Learned estimates of DFT results for real and hypothetical materials (not first-principles results):

| Compound | Symmetry | Theory | Free-carrier plasma frequency [eV] |
|---|---|---|---|
| Nb8CoGeRu6 | I4/mmm | ML-r2SCAN meta-GGA | 3.20 |
| Ba<sub>4</sub>In<sub>3</sub>GaFeNi<sub>3</sub> | P1 | ML-r2SCAN meta-GGA | 1.76 |
| La<sub>4</sub>CoGa | Cm | ML-r2SCAN meta-GGA | 1.93 |
| YFe<sub>2</sub>Rh<sub>2</sub>B<sub>4</sub> | Aea2 | ML-r2SCAN meta-GGA | 1.87 |
| Y<sub>14</sub>SnGe<sub>7</sub>Se<sub>10</sub> | R3m | ML-r²SCAN+rVV10 | 1.65 |
| Y<sub>2</sub>FeSn<sub>2</sub>Mo | P1 | ML-r2SCAN meta-GGA | 1.37 |
| Ba6Cu3P | P21/m | ML-r2SCAN meta-GGA | 1.21 |
| Ca5Zr3Ga23Tc15Pd | Cmmm | ML-r2SCAN meta-GGA | 2.33 |
| RhK<sub>5</sub> | Cmmm | ML-r2SCAN meta-GGA | 2.70 |
| Na<sub>9</sub>La<sub>6</sub>Se<sub>20</sub> | I-43d | ML-r²SCAN+rVV10 | 1.25 |
| Ti5Te | P3 | ML-r2SCAN meta-GGA | 1.53 |
| CaRuSi<sub>3</sub> | I4mm | ML-r2SCAN meta-GGA | 4.56 |